compound	symmetry	system	method	remark	result
Zr(0001)/LiCl(001) (rock salt structure)	-	-	ML-r2SCAN+rVV10 with HSE06 band edges	-	n-type Schottky barrier 2.8 eV
Ge0.21875Si0.78125/AlAs0.4375P0.5Sb0.0625 (substrate: Si0.125Ge0.875(110))	-	-	ML-HSE06 + spin-orbit coupling	this method failed a lab check	conduction band offset ΔE_c (positive if lower in the first layer) 0.2 eV
tetragonal Pd1 Pt6 Ti1	P4/mmm	-	ML-r2SCAN meta-GGA	-	ω_p 4.9 eV
Ag(111) on KBr(001) (rock salt structure)	-	-	ML-r2SCAN+rVV10	this method failed a lab check	interface separation energy 0.4 J m⁻²
tetragonal Al1 As1 O4	I-42m	As_O + O_As antisite pair, charge: 0	ML-r2SCAN+U	-	energy required to interchange two atoms on nearby lattice sites 8.5 eV
monoclinic Ag2 Cd1 Ge1 Se3 Te1	Cm	Ga dopant on a Ge site (Ga(Ge))	ML-r2SCAN+rVV10 with HSE06 band edges	further charges may be stable	acceptor ionization energy (0/−1) 0.0 eV
ZnO(000-1)/Zr2Ga interface	-	-	ML-r2SCAN meta-GGA	-	specific interfacial energy -5.2 J m⁻²
cubic Ba1 Ni1 Pt1	P213	neutral Pt vacancy (V(Pt)), μ_Pt at the Pt-rich limit	ML-r2SCAN meta-GGA	-	energy of formation 2.2 eV
Si0.125Ge0.875/Si0.15625Ge0.84375 on ZnSe(001)	-	-	ML-HSE06 + spin-orbit coupling	this method failed a lab check	valence band offset ΔE_v (positive if lower in the second layer) 0.0 eV
orthorhombic Ca1 Mo1 O4	Cmc21	-	ML-r2SCAN meta-GGA	-	hole mass 3 m_e
(100)-oriented tetragonal Hf1 P2 Zn1 surface	P-4m2	from the bulk band edges	ML-HSE06 hybrid DFT	-	ionization energy 5.5 eV
Cd13Bi4As2Si2O28	C2/m	-	ML-r2SCAN+U and HSE06	-	electronic dielectric constant 4.4